According to ML-HSE06 + SOC, Si0.6875Ge0.28125In0.03125/Si0.21875Ge0.6875Sn0.09375 on Si0.8125Ge0.1875(001) (remark: this method failed a lab check) has a conduction band lineup (Si0.21875Ge0.6875Sn0.09375 measured from Si0.6875Ge0.28125In0.03125) of 0.1 eV.